Estimates for ideal, clean interfaces

ML-estimated r2SCAN+rVV10 run on NbAs2 (20-1)/ScSe (100) junction finished: work of interfacial separation = 1.76 J/m2
ML-estimated r2SCAN+rVV10 run on P42/mnm IrO2(110) on P4/nmm Ta2Se(001) finished: work of interfacial separation = 0.69 J/m2
ML-estimated r2SCAN+rVV10 run on TaGe2 (0001)/Zr5Al3C (0001) junction finished: work of interfacial separation = 3.5 J/m2
ML-estimated r2SCAN+rVV10 run on Fm-3m Au(100) on Cmcm CaPtO3(110) (remark: this method failed a lab check: work of separation) finished: work of interfacial separation = 1.7 J/m2
ML-estimated r2SCAN+rVV10 run on In (001)/CaCd2Sb2 (0001) junction (remark: this method failed a lab check: work of separation) finished: work of interfacial separation = 0.74 J/m2
ML-estimated r2SCAN+rVV10 run on CuZn (110) on an O-terminated PdCoO2 (0001) substrate (remark: this method has passed no lab check, and failed one on pairs that react) finished: work of separation (WoS) = 3 J/m2
ML-estimated r2SCAN+rVV10 run on P63/mmc Zn(0001) on Pm-3m LaPb3(110) finished: work of interfacial separation = 1.24 J/m2
ML-estimated r2SCAN+rVV10 run on Mg(0001) on Si-ended Ti3SiC2(0001) (312 MAX structure) (remark: this method has passed no lab check, and failed one on pairs that react) finished: work of separation (WoS) = 1.86 J/m2